Values estimated by a neural network for real and hypothetical materials (not first-principles results):

Crystal & Method & n-type SBH [eV] \\
\hline
W(110) on LaInO3(100) (orthorhombic perovskite structure) & ML-r2SCAN+rVV10 with HSE06 band edges & 0.82 \\
Si$_2$N$_2$O(110) covered by W(110) & ML-r2SCAN+rVV10 with HSE06 band edges & 3.85 \\
YAlO$_3$(001) covered by In(101) & ML-r2SCAN+rVV10 with HSE06 band edges & 3.24 \\
WO$_3$(010) covered by Pd(111) & ML-r2SCAN+rVV10 with HSE06 band edges & 0.12 \\
Co(0001) on YOF(0001) (rhombohedral oxyfluoride structure) & ML-r2SCAN+rVV10 with HSE06 band edges & 3.08 \\
Ir(001) on Si2N2O(110) (sinoite structure) & ML-r2SCAN+rVV10 with HSE06 band edges & 4.44 \\
GaN(11$\bar{2}$0) covered by Hf(0001) & ML-r2SCAN+rVV10 with HSE06 band edges & 0.83 \\
SrO-ended SrTiO$_3$(001) covered by Al(111) & ML-r2SCAN+rVV10 with HSE06 band edges & 0.09 \\
LaScO$_3$(100) covered by Tl(0001) & ML-r2SCAN+rVV10 with HSE06 band edges & 2.28 \\
SnO$_2$(100) covered by Cr(110) & ML-r2SCAN+rVV10 with HSE06 band edges & -0.54 \\
RuAl(110) on TiO2-ended BaTiO3(001) (cubic perovskite structure) & ML-r2SCAN+rVV10 with HSE06 band edges & 0.11 \\
NiAl(110) on In2O3(110) (bixbyite structure) & ML-r2SCAN+rVV10 with HSE06 band edges & -0.34 \\
YTaO$_4$($\bar{1}$11) covered by Ir(111) & ML-r2SCAN+rVV10 with HSE06 band edges & 2.41 \\
Cd(0001) on ZnAl2O4(001) (spinel structure) & ML-r2SCAN+rVV10 with HSE06 band edges & 2.25 \\
rutile-type GeO$_2$(110) covered by Cr(110) & ML-r2SCAN+rVV10 with HSE06 band edges & 0.67 \\
Ba(110) on Li3PO4(010) (lithiophosphate structure) & ML-r2SCAN+rVV10 with HSE06 band edges & 2.21 \\